A fitted model's guesses

| Formula | Space group | Case | Theory | Remark | Result |
|---|---|---|---|---|---|
| TiCu/AlGaN₂(101̄0) interface | - | - | ML-r2SCAN with HSE06 band edges | this method failed a lab check | Ec − EF at the interface 1.31 eV |
| anti-ThCr2Si2-type La₂BiO₂(101)/rock-salt MgO(100) stack | - | - | ML-r2SCAN+rVV10 with HSE06 band edges | this method failed a lab check | Ec − EF at the interface 3.02 eV |
| amorphous Al₂₁.₆Hf₁₅.₂W₃.₂O₃₅.₄N₂₄.₆ | - | - | ML-r2SCAN with HSE06's shift | a learned potential made the glass; this method failed a lab check | predicted optical band gap (Tauc) 3.58 eV |
| amorphous arsenic-antimony-tellurium (19 at.% As, 30 at.% Sb and 51 at.% Te) | - | - | ML-r2SCAN+D3 | a learned potential made the glass | predicted Eg excluding tail states 0.97 eV |
| ReI₃ (001) surface | No. 59 | - | an ML model of the study of adsorption in HSE06 (starting from r2SCAN+rVV10's structures) | - | ΔE_ads(CO) at the HSE06 level -0.09 eV |
| AlNb₂O₆ | No. 136 | - | ML-r2SCAN | - | electron effective mass m* 3.0 m_0 |
| Ce₃Ta₂N₆ | No. 139 | - | ML-r2SCAN, quasi-harmonic to first order | - | direction-averaged linear expansion coefficient αL(300 K) computed with the r2SCAN functional 7.8 ppm/K |
| C₁₂H₁₂ClCuN₅O₆ | No. 2 | temperature: 300 | ML-r2SCAN+rVV10 | - | isotope-pure κph at T = 300 K, averaged over directions (BTE, r2SCAN) 1.66 W/m-K |
| amorphous arsenic-antimony-tellurium (5 at.% As, 61 at.% Sb and 34 at.% Te) | - | - | ML-r2SCAN+rVV10 | a learned potential made the glass | elastic modulus (E) 26.0 GPa |
| interface of In₀.₃₁₂₅Ga₀.₆₈₇₅As₀.₃₇₅Sb₀.₆₂₅ with AlGaSb (Al fraction 0.125), pseudomorphic on GaSb(001) | - | - | ML-HSE06 + spin-orbit coupling | this method failed a lab check | valence-band edge of the first layer above that of the second layer -0.07 eV |
| bcc Ra(100)/cubic GaSb(100) stack | - | - | ML-r2SCAN+rVV10 with HSE06 band edges | this method failed a lab check | Ec − EF at the interface 0.36 eV |
| SrZnMoO6 | P1 | - | ML-r2SCAN+U | - | hole effective mass 8.7 m_0 |
| PtSe₂ | No. 164 | - | ML-r2SCAN+rVV10 | - | average linear thermal expansion coefficient at 300 K 9.7 ppm/K |
| LaNiSn | No. 189 | - | ML-r2SCAN | - | predicted band gap Eg 0.00 eV |
| CuHg₃AlO₅ | No. 2 | - | ML-r2SCAN | - | isotope-pure κph at T = 300 K, averaged over directions (BTE, r2SCAN) 4.7 W/m-K |
| amorphous Si₂₆.₉Al₁₂.₁O₃₉N₂₂ | - | - | an ML model of a learned potential | - | volumetric mass density 2.71 g/cm³ |
| CsAgZn₁₂Al₂ | No. 150 | - | ML-r2SCAN+rVV10 | - | predicted band gap Eg 0.00 eV |
| Hf₂Fe₆Al | No. 12 | - | ML-r2SCAN | - | predicted band gap Eg 0.00 eV |
| BaNa2TiS4 | I222 | - | ML-r2SCAN | - | formation energy per atom -1.70 eV atom⁻¹ |
| Sc₉Sn₂Rh₄ (110) surface | No. 227 | - | ML-r2SCAN | - | electron work function 3.56 eV |
| Y₂Au₆In | No. 164 | - | ML-r2SCAN | - | compression modulus 109 GPa |
| crystalline TaO gate electrode on a-HfO₂, interfacial oxygen 2 nm⁻² | - | - | ML-r2SCAN | a learned potential made the glass | rigid work of separation 2.94 J m-2 |
| YAu on GaN(0001) | - | - | ML-r2SCAN with HSE06 band edges | this method failed a lab check | Ec − EF at the interface 1.12 eV |
| PtGe6 | R-3m | - | ML-r2SCAN | - | formation energy per atom -0.06 eV atom⁻¹ |